Machine-learning estimates, not calculations

When LaPd3(111) on Hf2Ge(112) is calculated with ML-predicted r2SCAN+rVV10, the ideal work of separation (W_sep) is 3.27 J/m².

We ran ML-predicted r2SCAN+rVV10 on Zn(0001) deposited on ScPO4(100) (zircon type) (remark: this method failed a lab check: a work of adhesion's change between two substrates) and found that its separation work is 0.46 J/m².

We ran ML-predicted r2SCAN+rVV10 on cubic CdSe(110) on tetragonal HfO2(100) and found that its ideal work of separation (W_sep) is 0.73 J/m².

We ran ML-predicted r2SCAN+rVV10 on CaGeN2(110) on TlBiTe2(0001) and found that its ideal work of separation (W_sep) is 0.38 J/m².

We ran ML-predicted r2SCAN+rVV10 on WC(10-10) on ZnAl2O4(100) (remark: this method failed a lab check: work of separation) and found that its ideal work of separation (W_sep) is 1.65 J/m².

When P63/mmc Co(0001) on Pmmn CuTe(001) is calculated with ML-predicted r2SCAN+rVV10, the ideal work of separation (W_sep) is 1.12 J/m².

We ran ML-predicted r2SCAN+rVV10 on Ca(111) on SrMg2As2(0001) (remark: this method failed a lab check: work of separation) and found that its ideal work of separation (W_sep) is 0.83 J/m².

When LaCd(110) on trigonal La2O3(01-11) is calculated with ML-predicted r2SCAN+rVV10 (remark: this method failed a lab check: work of separation), the ideal work of separation (W_sep) is 1.03 J/m².

We ran ML-predicted r2SCAN+rVV10 on AlTi4N3(0001) on Ti3AlN(110) and found that its ideal work of separation (W_sep) is 3.99 J/m².

When Pt(111) on rhombohedral CuAlO2(01-12) is calculated with ML-predicted r2SCAN+rVV10 (remark: this method failed a lab check: work of separation), the ideal work of separation (W_sep) is 1.43 J/m².

We ran ML-predicted r2SCAN+rVV10 on Mo(110) on LiCl(110) (rock salt structure) (remark: this method failed a lab check: a work of adhesion's change between two substrates) and found that its separation work is 0.78 J/m².

When Gd2BiO2(001) on Ta(110) is calculated with ML-predicted r2SCAN+rVV10, the ideal work of separation (W_sep) is 2.96 J/m².